Task: estimate the ML-r2SCAN meta-GGA result for amorphous Si52Y38Pb10 oxynitride with 45% N (remark: a learned potential made the glass).
Answer: static dielectric constant 14.4

Q: What does ML-r2SCAN meta-GGA give for amorphous Cu76Al20Zr4 oxide (remark: a learned potential made the glass)?
A: The static dielectric constant is 12.8.

Task: estimate the ML-r2SCAN meta-GGA result for Hf–Y–Al–Zr–O–N glass (17.1 at.% Hf, 9.8 at.% Y, 9 at.% Al, 6.8 at.% Zr, 20.1 at.% O and 37.3 at.% N) (remark: a learned potential made the glass).
Answer: static dielectric constant 22.1

Q: What does ML-r2SCAN meta-GGA give for amorphous Si80Sc12B8 oxynitride with 39% N (remark: a learned potential made the glass)?
A: The static dielectric constant is 6.81.

Task: estimate the ML-r2SCAN meta-GGA result for amorphous Ga66B23La11 oxynitride with 40% N (remark: a learned potential made the glass).
Answer: static dielectric constant 12.9

Task: estimate the ML-r2SCAN meta-GGA result for Bi–Ca–La–O glass (17 at.% Bi, 12.8 at.% Ca, 12.8 at.% La and 57.4 at.% O) (remark: a learned potential made the glass).
Answer: static dielectric constant 19.5

Task: estimate the ML-r2SCAN meta-GGA result for La–Nb–Ti–O glass (20.1 at.% La, 12.1 at.% Nb, 2.4 at.% Ti and 65.3 at.% O) (remark: a learned potential made the glass).
Answer: static dielectric constant 23.4

Task: estimate the ML-r2SCAN meta-GGA result for Bi–Ta–O glass (19.9 at.% Bi, 14.4 at.% Ta and 65.8 at.% O) (remark: a learned potential made the glass).
Answer: static dielectric constant 26.3